Values estimated by a neural network for real and hypothetical materials (not first-principles results).

formula; space group; case; functional; remark; result
Al2Ba; #74; -; ML-r²SCAN; -; reflectance at the dip 55.1 %
CdS/In0.375Al0.625As0.75Sb0.25 heterostructure, (001) orientation, at the in-plane lattice constant of AlP0.75Sb0.25; -; -; ML-HSE06 with spin–orbit coupling; -; predicted band gap of CdS 2.00 eV
LiP10; Cmc21; at 300 K; ML-r²SCAN; -; frequency at 50% cumulative lattice thermal conductivity 68.0 cm-1
GaAsSe; #62; absolute temperature 300 K; ML-r2SCAN+rVV10; -; isochoric heat capacity Cv 1.58 MJ/(m³ K)
Fe2RaPO2F10; #15; -; ML-r2SCAN+U+rVV10; -; ferromagnetic stabilization energy relative to the lowest competing magnetic order -36 meV per magnetic atom
La8SiSn3Te4; #166; -; ML-r2SCAN+rVV10; -; ε2^inter(1 eV) 14.7
NbRe2Si6; C222; -; ML-r²SCAN; -; Poisson's ratio ν 0.201
In2Cu2Te3S; #5; -; ML-r2SCAN+rVV10 and r2SCAN; -; largest longitudinal piezoelectric stress constant 0.14 C/m2
OsB2 on 4H-SiC(000-1); -; -; ML-r2SCAN with HSE06 band edges; this method failed a lab check; Schottky barrier height for holes 1.91 eV
WSb2Au; C2/m; -; ML-r²SCAN; -; shear wave velocity 1.98 km/s
Li4ZnCdSiSn4S12; #111; -; ML-r²SCAN; -; conduction-band polaron binding energy 49 meV
Mo2La3Ba2O12; #180; -; ML-r2SCAN+U shifted to the HSE06 gap; -; refractive index extrapolated to infinite wavelength 2.19
Mg5Pd6Pt; Immm; -; ML-r²SCAN; -; shear wave velocity 2.31 km/s
Ba4Au3S; Pm; -; ML-r²SCAN; -; ε2^inter(2 eV) 4.91
ScFeSi3Ru; #57; -; ML-r²SCAN; -; E_coh 5.42 eV/atom
Ac4S3Se3; #8; -; ML-r2SCAN+rVV10; -; amorphous limit of the lattice thermal conductivity 0.459 W m-1 K-1